According to ML-r2SCAN+rVV10, Ba3Ca7Zn8InOF37 (space group P2) has an E_form of -3.5 eV/atom.
According to ML-r2SCANh, Pb8IrTi15O39F (space group Cm) has an E_form of -2.7 eV/atom.
According to ML-r2SCAN+rVV10, Ca5P4 (space group P42/nmc) has an E_form of -1.3 eV/atom.
At the ML-r2SCAN+rVV10 level, the Rb-Pd-Hg compound Rb2Pd2Hg (space group R-3m) shows an E_form of -0.1 eV/atom.